# Surrogate-model predictions for real and hypothetical materials (not first-principles results)

At the ML-DFT (r2SCAN) level, the neutral oxygen vacancy in Ba$_3$GeO$_5$ in I2$_1$2$_1$2$_1$, no. 24 (O-rich) shows a ΔE$_f$ of 4.00 eV.
At the ML-hybrid DFT (HSE06) level, Tb on Ti's site in BaMg3TiN4 in Cm (remark: further charges may be stable; 4f levels left out) shows an acceptor ionization energy (0/-1) of 0.59 eV.
According to ML-DFT (r2SCAN), a-Ga$_2$O$_3$-SiO$_2$-ZnO-WO$_3$ (26.2 mol% ZnO, 25 mol% Ga$_2$O$_3$ and 21.2 mol% WO$_3$, balance SiO$_2$) (remark: a learned potential made the glass) has a static relative permittivity of 8.8.
At the ML-HSE06 + spin-orbit coupling level, the interface of CdS with In$_{0.25}$Al$_{0.75}$As$_{0.6875}$Sb$_{0.3125}$, (001) orientation, at the in-plane lattice constant of GaSb (remark: this method failed a lab check) shows a valence band offset of CdS with respect to In$_{0.25}$Al$_{0.75}$As$_{0.6875}$Sb$_{0.3125}$ of -1.34 eV.
According to ML-r2SCAN with HSE06's shift, a-Y$_{0.72}$Si$_{0.28}$O$_{0.66}$N$_{0.66}$ (remark: a learned potential made the glass; this method failed a lab check) has a predicted Tauc optical gap of 3.57 eV.
At the ML-r2SCAN+U level, Lu$_2$CuFeO$_5$ in R3m, no. 160 shows an average electron effective mass of 15.6 m₀.
According to ML-hybrid DFT (HSE06), a-Se$_{77}$Sb$_{20}$Ga$_3$ (remark: a learned potential made the glass) has a predicted band gap E$_g$ excluding band-tail states of 1.49 eV.
At the ML-r2SCAN+rVV10 level, Pm-3m BaSnO$_3$ (110) deposited on R-3m KLuS$_2$ (0001) (remark: this method failed a lab check) shows an ideal work of separation of 0.51 J m⁻².
At the ML-DFT (r2SCAN) level, the (01-1) surface of Mg3W2Hf3N10 in P-1 shows an ionization potential of 5.10 eV.
According to ML-r2SCAN+rVV10, In$_{24}$GeSb$_{22}$Te in Pmm2, no. 25 has a predicted energy gap of 0.00 eV.
According to ML-DFT (PBEsol), Fr$_2$Na$_2$PuBeF$_{10}$ (0001) in P-3m1, no. 164 has a surface energy of 0.16 J m⁻².
According to ML-r2SCAN+rVV10, the interface between Rh (111) and Sb$_2$O$_3$ (100) (remark: this method failed a lab check) has an ideal work of separation of 0.98 J m⁻².
At the ML-HSE06 + spin-orbit coupling level, the interface of Zn$_{0.5}$Cd$_{0.5}$Se$_{0.9375}$Te$_{0.0625}$ with GaAs$_{1-x}$Sb$_x$ (x = 0.625), (001) orientation, at the in-plane lattice constant of InP (remark: this method failed a lab check) shows a conduction band offset of GaAs$_{0.375}$Sb$_{0.625}$ with respect to Zn$_{0.5}$Cd$_{0.5}$Se$_{0.9375}$Te$_{0.0625}$ of 0.29 eV.
At the ML-DFT (r2SCAN) level, ZrRu on InGaAs2(001) shows an interfacial energy γ of 0.50 J m⁻².
According to ML-hybrid DFT (HSE06), Hf$_2$GeSiO$_8$ in P-1, no. 2 has a predicted energy gap of 6.20 eV.
At the ML-DFT (r2SCAN) level, Y$_3$CuMn$_3$V$_2$ in P2$_1$/m, no. 11 shows a bulk modulus B of 62 GPa.